All values below are estimates from a machine-learned model of what the named method would give, not calculations or measurements. Some random noise has been added.

For the Ag interstitial in the interfacial region of amorphous CaO/Si(001) (remark: an idealized interface; a learned potential made the glass), we find the ML-r2SCAN segregation energy (final minus initial energy as the dopant leaves the semiconductor interior for the best interface site) to be about -1.0 eV.
For a system consisting of interstitial Nb at the interface of WC on Si(001) (remark: an idealized interface), the ML-r2SCAN segregation energy (dopant energy at the best interface site minus that inside the semiconductor) is about -2.15 eV.
Next is one Se atom in place of a host Si atom at the junction of Er (hcp) and Si(001) (remark: an idealized interface), where ML-r2SCAN puts the interfacial segregation energy at about -4.4 eV.
The value we adopt for the ML-r2SCAN segregation energy per dopant atom of Sc3RuC4 on Si(110) with an extra W atom between lattice sites at the interface (remark: an idealized interface) is -1.9 eV.
The ML-r2SCAN number for the segregation energy (dopant energy at the best interface site minus that inside the semiconductor) of F at an interstitial site located at the Si(001)/BaGe boundary (remark: an idealized interface) is -3.43 eV.
ML-r2SCAN | the VGe2/Si(001) interface with an interstitial Ag atom (remark: an idealized interface) | dopant segregation energy (best interface site relative to the semiconductor interior, negative if the interface is preferred) | -2.2 eV
Going by ML-r2SCAN, the solute segregation energy (energy with the dopant at its preferred interface site less that with it in the semiconductor) for As at a site normally held by Si at an interface site in the Pb/Si(111) stack (remark: an idealized interface) should be -1.0 eV.
The ML-r2SCAN functional places the bulk-to-interface transfer energy (dopant energy at the best interface site minus that in the semiconductor) for ZrSi2 on Ge(110) with the Ta interstitial at the interface (remark: an idealized interface) at -2.78 eV.
